Estimates, from a fitted model

For each compound: ML-estimated modulus of compression [GPa]; ML-estimated room-temperature thermal conductivity [W m⁻¹ K⁻¹]; ML-estimated formation enthalpy [eV/atom]
Cr1.8Ga0.2O3: 229, 8.7, -2.35
Sb3TeI: 29.5, 0.65, -0.13
hafnium pyroarsenate (HfAs2O7) [Pa-3]: 80, 6.0, -2.18
KFeCuAs2O8: 55, 2.73, -1.56
FeH2SeO5: 45.0, 2.87, -1.13
Ta2Ni4O9: 189, 4.92, -2.11
Al2Rb0.935O4.408F1.81H0.19: 58, 2.78, -2.61
Ir0.6566Cr0.0134S2: 118, 9.9, -0.47
Ba5Sn2As6: 39.9, 0.96, -1.02
NiN6: 23.4, 5.8, 0.61
TcPt4: 274, 37.9, -0.05
PrBH6: 44.9, 2.85, -0.38
CuSn2I: 37.9, 4.65, -0.19
BeFeO2: 166, 9.5, -2.21
NaPd: 58, 138, -0.16
Zn0.04Cd2.96As2: 56, 1.49, -0.11